Learned estimates of DFT results for materials that may not exist

1. Ge7Sb13Se80 glass (at.%): ML-r2SCAN with HSE06's shift (remark: a learned potential made the glass; this method failed a lab check) estimated E_Tauc 1.40 eV
2. Ta2O5–Nb2O5–GeO2 glass (55.3 mol% Ta2O5, 20.2 mol% Nb2O5, 24.6 mol% GeO2): ML-r2SCAN with HSE06's shift (remark: a learned potential made the glass; this method failed a lab check) estimated E_Tauc 4.47 eV
3. amorphous Al83Zr17 oxynitride with 15% N: ML-r2SCAN with HSE06's shift (remark: a learned potential made the glass; this method failed a lab check) estimated E_Tauc 4.59 eV
4. Ba28Ge34Te38 glass (at.%): ML-r2SCAN with HSE06's shift (remark: a learned potential made the glass; this method failed a lab check) estimated E_Tauc 1.27 eV
5. Te8Se92 glass (at.%): ML-r2SCAN with HSE06's shift (remark: a learned potential made the glass; this method failed a lab check) estimated E_Tauc 1.29 eV
6. amorphous Ta43Hf41Pt16 oxide: ML-r2SCAN with HSE06's shift (remark: a learned potential made the glass; this method failed a lab check) estimated E_Tauc 4.37 eV
7. amorphous Ge44S45Se11: ML-r2SCAN with HSE06's shift (remark: a learned potential made the glass; this method failed a lab check) estimated E_Tauc 1.36 eV
8. HfO2–SiO2–La2O3 glass (81.6 mol% HfO2, 16.3 mol% SiO2, 2 mol% La2O3): ML-r2SCAN with HSE06's shift (remark: a learned potential made the glass; this method failed a lab check) estimated E_Tauc 5.64 eV
9. amorphous Zr38Co31B31 oxide: ML-r2SCAN with HSE06's shift (remark: a learned potential made the glass; this method failed a lab check) estimated E_Tauc 4.41 eV
10. Al2O3–SrO–Ta2O5 glass (38.1 mol% Al2O3, 50.7 mol% SrO, 11.2 mol% Ta2O5): ML-r2SCAN with HSE06's shift (remark: a learned potential made the glass; this method failed a lab check) estimated E_Tauc 5.41 eV
11. Al2O3–ZnO–SiO2 glass (65.3 mol% Al2O3, 23.1 mol% ZnO, 11.6 mol% SiO2): ML-r2SCAN with HSE06's shift (remark: a learned potential made the glass; this method failed a lab check) estimated E_Tauc 4.83 eV
12. B0.44Si0.38Hf0.18O1.41N0.25 glass: ML-r2SCAN with HSE06's shift (remark: a learned potential made the glass; this method failed a lab check) estimated E_Tauc 5.26 eV
13. Ti38P47Se15 glass (at.%): ML-r2SCAN with HSE06's shift (remark: a learned potential made the glass; this method failed a lab check) estimated E_Tauc 2.23 eV
14. Ge58Se42 glass (at.%): ML-r2SCAN with HSE06's shift (remark: a learned potential made the glass; this method failed a lab check) estimated E_Tauc 0.61 eV
15. amorphous Si73La17Zr10 oxide: ML-r2SCAN with HSE06's shift (remark: a learned potential made the glass; this method failed a lab check) estimated E_Tauc 6.12 eV
16. amorphous Lu50Ti20Ta18Mo12 oxide: ML-r2SCAN with HSE06's shift (remark: a learned potential made the glass; this method failed a lab check) estimated E_Tauc 4.18 eV
17. amorphous B oxynitride with 42% N: ML-r2SCAN with HSE06's shift (remark: a learned potential made the glass; this method failed a lab check) estimated E_Tauc 5.28 eV
18. amorphous Si4Te63S33: ML-r2SCAN with HSE06's shift (remark: a learned potential made the glass; this method failed a lab check) estimated E_Tauc 0.62 eV
19. Al2O3–GeO2–CaO glass (29.9 mol% Al2O3, 36.4 mol% GeO2, 33.8 mol% CaO): ML-r2SCAN with HSE06's shift (remark: a learned potential made the glass; this method failed a lab check) estimated E_Tauc 4.89 eV
20. amorphous Ti58Sc36Zr6 oxynitride with 30% N: ML-r2SCAN with HSE06's shift (remark: a learned potential made the glass; this method failed a lab check) estimated E_Tauc 3.30 eV
21. Ga31As33S36 glass (at.%): ML-r2SCAN with HSE06's shift (remark: a learned potential made the glass; this method failed a lab check) estimated E_Tauc 1.53 eV
22. ZrO2–SiO2–HfO2–Al2O3 glass (65.6 mol% ZrO2, 26.7 mol% SiO2, 5.1 mol% HfO2, 2.6 mol% Al2O3): ML-r2SCAN with HSE06's shift (remark: a learned potential made the glass; this method failed a lab check) estimated E_Tauc 5.34 eV
23. amorphous Sb8As7S75Te10: ML-r2SCAN with HSE06's shift (remark: a learned potential made the glass; this method failed a lab check) estimated E_Tauc 1.53 eV
24. Ta28Sb40Se32 glass (at.%): ML-r2SCAN with HSE06's shift (remark: a learned potential made the glass; this method failed a lab check) estimated E_Tauc 1.32 eV
25. HfO2–SiO2–ZrO2–Ta2O5 glass (76.7 mol% HfO2, 10.4 mol% SiO2, 9.3 mol% ZrO2, 3.6 mol% Ta2O5): ML-r2SCAN with HSE06's shift (remark: a learned potential made the glass; this method failed a lab check) estimated E_Tauc 5.23 eV
26. amorphous Ni71Mg19Mn10 oxynitride with 33% N: ML-r2SCAN with HSE06's shift (remark: a learned potential made the glass; this method failed a lab check) estimated E_Tauc 3.05 eV
27. ZrO2–SiO2–TeO2 glass (51 mol% ZrO2, 34 mol% SiO2, 15 mol% TeO2): ML-r2SCAN with HSE06's shift (remark: a learned potential made the glass; this method failed a lab check) estimated E_Tauc 4.66 eV
28. Si0.59Sr0.41O1.14N0.3 glass: ML-r2SCAN with HSE06's shift (remark: a learned potential made the glass; this method failed a lab check) estimated E_Tauc 5.11 eV
29. amorphous Mo34Y31La23Si12 oxide: ML-r2SCAN with HSE06's shift (remark: a learned potential made the glass; this method failed a lab check) estimated E_Tauc 4.19 eV
30. Ta2O5–P2O5–PbO glass (38 mol% Ta2O5, 27.3 mol% P2O5, 34.7 mol% PbO): ML-r2SCAN with HSE06's shift (remark: a learned potential made the glass; this method failed a lab check) estimated E_Tauc 4.64 eV
31. Zn21Se42S37 glass (at.%): ML-r2SCAN with HSE06's shift (remark: a learned potential made the glass; this method failed a lab check) estimated E_Tauc 1.57 eV
32. Si0.92Zr0.08O1.8N0.14 glass: ML-r2SCAN with HSE06's shift (remark: a learned potential made the glass; this method failed a lab check) estimated E_Tauc 5.52 eV